Estimates for ideal, clean interfaces

crystal & method & remark & result \\
\hline
film of Nb(110) on PtCoO$_{2}$(11$\bar{2}$0) & ML-r2SCAN+rVV10 & this method has passed no lab check, and failed one on pairs that react & work of interfacial separation per unit area 4.1 J/m^2 \\
P-3m1 Ni2In3(10-10) on P63/mmc Co(10-10) & ML-r2SCAN+rVV10 & - & interface separation energy 2.9 J/m^2 \\
ZnSiO$_{3}$(100) (C2/c) on top of WS$_{2}$(0001) (P6$_{3}$/mmc) & ML-r2SCAN+rVV10 & - & interface separation energy 0.4 J/m^2 \\
TiSi$_{2}$(001) (Fddd) on top of Mg(10$\bar{1}$0) (P6$_{3}$/mmc) & ML-r2SCAN+rVV10 & - & interface separation energy 1.7 J/m^2 \\
TiGa$_{3}$(112) (I4/mmm) on top of PrPt$_{2}$(110) (Fd$\bar{3}$m) & ML-r2SCAN+rVV10 & - & interface separation energy 3 J/m^2 \\
film of CuZn(110) on corundum-type In$_{2}$O$_{3}$(0001) & ML-r2SCAN+rVV10 & this method failed a lab check: a work of adhesion's change between two substrates & work of interfacial separation per unit area 1.6 J/m^2 \\
Pm-3m LiTl(110) on Ibam Ba2ZnAs2(010) & ML-r2SCAN+rVV10 & this method failed a lab check: work of separation & interface separation energy 0.6 J/m^2 \\
P63/mmc Ru(10-10) on Cmcm ZrSi2(001) & ML-r2SCAN+rVV10 & - & interface separation energy 4.5 J/m^2 \\